Machine-learning estimates, not calculations

Fm3̄m PbSe(111) with a R3̄m RbLaS₂(0001) overlayer was studied in estimated r²SCAN+rVV10, where its work of separation equals 0.83 J/m².
Pm3̄m BaZrO₃(110) with a Pm3̄m NdZn(110) overlayer was studied in estimated r²SCAN+rVV10 (remark: this method failed a lab check: work of separation), where its work of separation equals 1.39 J/m².
R-3m NaYS2(10-14) on Im-3 IrP3(100) was studied in estimated r²SCAN+rVV10, where its work of separation equals 0.71 J/m².
C2/m Hf₂Te(001) with a Pmmn Ag₃Sn(001) overlayer was studied in estimated r²SCAN+rVV10, where its work of separation equals 1.16 J/m².
Within estimated r²SCAN+rVV10, R3̄m LiRhO₂(0001) with a Pnnm RuAs₂(010) overlayer is found to have a work of separation of 0.6 J/m².
Within estimated r²SCAN+rVV10, Pnnm Zr₂Se(010) with a R3̄m Sb(0001) overlayer is found to have a work of separation of 1.53 J/m².
Pm-3m YbHg(100) on Fm-3m NiSi2(110) was studied in estimated r²SCAN+rVV10, where its work of separation equals 2.66 J/m².
Im3̄m Na(111) with a C2/c Ta₆S(101̄) overlayer was studied in estimated r²SCAN+rVV10, where its work of separation equals 1.15 J/m².
Within estimated r²SCAN+rVV10, C2/m TiO(201̄) with a P3̄m1 Sc₂C(0001) overlayer is found to have a work of separation of 2.07 J/m².
Within estimated r²SCAN+rVV10, Fm-3m TaN(100) on I4/mmm Ba4As2O(001) (remark: this method failed a lab check: work of separation) is found to have a work of separation of 1.18 J/m².
P4/nmm NaMgAs(001) with a P4/mmm TaRu(110) overlayer was studied in estimated r²SCAN+rVV10 (remark: this method failed a lab check: work of separation), where its work of separation equals 1.2 J/m².
Within estimated r²SCAN+rVV10, I4₁/amd Mo₂N(001) with a P6₃/mmc Tc(101̄0) overlayer is found to have a work of separation of 4.26 J/m².
Within estimated r²SCAN+rVV10, P63/mmc Hf(0001) on Cmcm NbB(111) is found to have a work of separation of 4.91 J/m².
I4/m Ba₂CaWO₆(101) with a Pnma Ru₂Si(001) overlayer was studied in estimated r²SCAN+rVV10 (remark: this method failed a lab check: work of separation), where its work of separation equals 1.32 J/m².
Within estimated r²SCAN+rVV10, I4/mmm Ca₄Bi₂O(001) with a P6₃/mmc Ru(101̄1) overlayer (remark: this method failed a lab check: work of separation) is found to have a work of separation of 1.89 J/m².
Within estimated r²SCAN+rVV10, P4̄3m Cu₃NbS₄(110) with a Fm3̄m CoSi₂(110) overlayer (remark: this method failed a lab check: work of separation) is found to have a work of separation of 1.24 J/m².
Ce(111) on Mo-ended Mo3Si(110) (A15 structure) was studied in estimated r²SCAN+rVV10 (remark: this method has passed no lab check, and failed one on pairs that react), where its work of separation equals 3.76 J/m².
Within estimated r²SCAN+rVV10, Pm3̄m AuZn(110) with an I4̄ Ni₃P(110) overlayer is found to have a work of separation of 2.4 J/m².
Pm-3m AuZn(100) on P6422 TaSi2(0001) was studied in estimated r²SCAN+rVV10, where its work of separation equals 2.67 J/m².
P4₂/mnm SnO₂(110) with a Pnma ZrPtGe(001) overlayer was studied in estimated r²SCAN+rVV10 (remark: this method failed a lab check: work of separation), where its work of separation equals 2.04 J/m².
Within estimated r²SCAN+rVV10, Tl(0001) on MgTiO3(0001) (ilmenite structure) (remark: this method failed a lab check: a work of adhesion's change between two substrates) is found to have a work of separation of 0.67 J/m².
P6₃mc AlN(112̄0) with a Pnnm RuAs₂(010) overlayer was studied in estimated r²SCAN+rVV10, where its work of separation equals 1.53 J/m².
R3c BiAlO3(11-20) on F-43m GaSb(110) was studied in estimated r²SCAN+rVV10, where its work of separation equals 0.97 J/m².
F4̄3m TiNiSn(110) with a Fm3̄m TaN(100) overlayer was studied in estimated r²SCAN+rVV10 (remark: this method failed a lab check: work of separation), where its work of separation equals 2.48 J/m².
P2₁/m In₆S₇(100) with an Amm2 BaTiO₃(010) overlayer was studied in estimated r²SCAN+rVV10, where its work of separation equals 0.69 J/m².
Within estimated r²SCAN+rVV10, I4/mcm RbN₃(112) with a Pnma GeSe(100) overlayer is found to have a work of separation of 0.28 J/m².
Within estimated r²SCAN+rVV10, P4/nmm LaOF(001) with an I4₁/amd Mo₂N(001) overlayer (remark: this method failed a lab check: work of separation) is found to have a work of separation of 1.16 J/m².
P6₃/mmc LiO(0001) with a C2/m BaBiO₃(001) overlayer was studied in estimated r²SCAN+rVV10, where its work of separation equals 1.24 J/m².
Cmcm YGe₃(010) with a Pmmn CuTe(001) overlayer was studied in estimated r²SCAN+rVV10, where its work of separation equals 1.45 J/m².
Within estimated r²SCAN+rVV10, Pmmn Cu₃Sn(001) with a Pm3̄m NdCd(100) overlayer is found to have a work of separation of 2.39 J/m².
Within estimated r²SCAN+rVV10, Fm3̄m KH(110) with a Pm3̄m TbMg(110) overlayer (remark: this method failed a lab check: work of separation) is found to have a work of separation of 0.84 J/m².
P3̄m1 Ag₂BaS₂(0001) with a P6₃/mmc Cd(0001) overlayer was studied in estimated r²SCAN+rVV10 (remark: this method failed a lab check: work of separation), where its work of separation equals 0.93 J/m².